Surrogate-model predictions

ML-r²SCAN+rVV10 predicts that Fm-3m LuS(100) on P63/mmc WS2(0001) (remark: this method failed a lab check: work of separation) has a work of separation of 0.89 J/m².
ML-r²SCAN+rVV10 predicts that an Ir(111)/ZnWO4(110) stack (remark: this method failed a lab check: work of separation) has a work of separation of 1.46 J/m².
ML-r²SCAN+rVV10 predicts that a HoNiSb(110)/LaGaO3(100) stack has a work of separation of 1.53 J/m².
ML-r²SCAN+rVV10 gives a ScAlO3(100)/RbAu(110) stack a work of separation of 0.89 J/m².
ML-r²SCAN+rVV10 gives a Li2Se(110)/Si2CN4(100) stack a work of separation of 0.81 J/m².
ML-r²SCAN+rVV10 gives a RuAl(100)/NdOCl(001) stack (remark: this method failed a lab check: work of separation) a work of separation of 0.89 J/m².
ML-r²SCAN+rVV10 predicts that an Ag2F(01-11)/LaRh(010) stack has a work of separation of 2.28 J/m².
ML-r²SCAN+rVV10 predicts that a TiB2(10-11)/Sr2Ge(010) stack (remark: this method failed a lab check: work of separation) has a work of separation of 1.77 J/m².